Surrogate-model predictions

Al1 N1, Zn–Mn defect pair (Zn_Al–Mn_i) / surrogate HSE06 hybrid DFT (remark: shallow levels aren't counted) / ε(3+/2+) − Ev: 0.57 eV
In1 P1, Mo–C defect pair (Mo_In–C_i) / surrogate HSE06 hybrid DFT (remark: shallow levels aren't counted) / ε(2+/+) − Ev: 0.29 eV
baddeleyite-type HfO2, La–Cr defect pair (La_Hf–Cr_i) / surrogate HSE06 hybrid DFT (remark: shallow levels aren't counted) / ε(2−/3−) − Ev: 5.68 eV
cuprite Cu2O, Ag–C defect pair (Ag_Cu–C_i) / ML-HSE06 hybrid DFT (remark: shallow levels aren't counted) / ε(+/0) − Ev: 0.77 eV
zircon-type ZrSiO4, Mn–Na defect pair (Mn_Zr–Na_i) / ML-estimated HSE06 hybrid DFT (remark: shallow levels aren't counted) / ε(2+/+) − Ev: 0.56 eV
4H-SiC in P63mc, hexagonal, Ge–S defect pair (Ge_Si–S_Si) / estimated HSE06 hybrid DFT (remark: shallow levels aren't counted) / ε(2+/+) − Ev: 1.93 eV
corundum (Al2O3), Hf–Co defect pair (Hf_Al–Co_i) / ML-estimated HSE06 hybrid DFT (remark: shallow levels aren't counted) / ε(−/2−) − Ev: 7.65 eV
β-Si3N4, Be–Cr defect pair (Be_i–Cr_i) / ML-HSE06 hybrid DFT (remark: shallow levels aren't counted) / acceptor ionization energy (0/−): 5.08 eV
sinoite (Si2N2O), Mn–Ta defect pair (Mn_Si–Ta_Si) / ML-predicted HSE06 hybrid DFT (remark: shallow levels aren't counted) / ε(2−/3−) − Ev: 6.14 eV
baddeleyite (ZrO2), As–Ga defect pair (As_Zr–Ga_O) / estimated HSE06 hybrid DFT (remark: shallow levels aren't counted) / ε(4+/2+) − Ev: 2.33 eV
α-quartz SiO2 in P3221, trigonal, Be–C defect pair (Be_Si–C_i) / estimated HSE06 hybrid DFT (remark: shallow levels aren't counted) / ε(2−/4−) − Ev: 7.18 eV
zinc-blende GaSb in F-43m, Te on Sb's site next to W on Ga's site / ML-predicted HSE06 hybrid DFT (remark: shallow levels aren't counted) / ε(2+/+) − Ev: 0.23 eV